Rough figures, taken from calculations and perturbed at random.

With exchange and correlation described by approximate HSE06, the pairing energy for Fermi energy at the conduction band edge (isolated defects minus complex) for Ti on Hf's site next to a vacancy of O in monoclinic HfO2 (P21/c) is about -0.46 eV.
For the n-SBH for the 4H-SiC(0001̄)/TaC interface (remark: this method failed its lab check), the approximate r2SCAN with HSE06 band edges value is about 0.38 eV.
Question: For In migration by the vacancy mechanism in BN (F-43m, zinc-blende, on B's site, paired with a vacancy of B, charge -3), what is the energy barrier for three-dimensional migration in approximate r²SCAN? Answer: about 3.09 eV.
With the approximate r2SCAN+rVV10 with HSE06 band edges functional, the conduction band offset of the film with respect to the substrate for P-421m BaSe3(001) on Fm-3m CaO(100) works out to -3.75 eV.
Estimated pairing energy for Fermi energy at the conduction band edge (isolated defects minus complex) for Li on Al's site next to Li on Al's site in wurtzite AlN (P63mc) (remark: Li_Al–Li_Al(-4) may not be converged; Li_Al–Li_Al can rearrange into a lower defect) (approximate HSE06): about -2.5 eV.
Here the (3+/1+) charge transition level below the CBM for the Al_Hf-N_O associate in HZO (HfZrO₄) (Pc, atomically ordered alloy) is given by approximate HSE06 as 3.7 eV.
Note that the approximate r²SCAN interface segregation energy with respect to a bulk-like site in Si₀.₅Ge₀.₅ for an interstitial Cu atom at the Si₀.₅Ge₀.₅-on-Si(001) interface (0.84 x 10^14 cm^-2) (remark: another sort of site lies lower; the alloy is an ordered stand-in) is about -0.29 eV.
Next is migration of the zinc interstitial in LAO (LaAlO₃) (R3̄c, rhombohedral, 2+ charge state), where approximate HSE06 puts the energy barrier for three-dimensional migration at about 1.1 eV.
As for the Ti_Si-V_Si associate in β-silicon nitride (remark: the host may rearrange around Ti_Si–v_Si(-1); the host may rearrange around Ti_Si–v_Si(-2); Ti_Si–v_Si can rearrange into a lower defect), the (1−/2−) charge transition level above the VBM with approximate PBE0 comes out at 2.36 eV.
Result for migration of the zirconium interstitial in titania (TiO₂) (I4₁/amd, anatase, 4+ charge state), approximate r²SCAN level, energy barrier for three-dimensional migration: about 1.9 eV.
In the approximate HSE06 description of the point defect C_O in corundum (aluminum oxide) (remark: C_O(+6) may not be converged; C_O(+4) may not be converged), the (6+/4+) charge transition level above the VBM is about 1.0 eV.
Result for the Hᵢ-Hᵢ associate in carbon (C) (Fd3̄m), approximate HSE06 level, pairing energy for Fermi energy at the conduction band edge (isolated defects minus complex): about -0.46 eV.
The entry for the C-doped Co Σ5(310) GB (interstitial site 1) records the approximate r²SCAN average segregation energy per defect as about -0.7 eV.
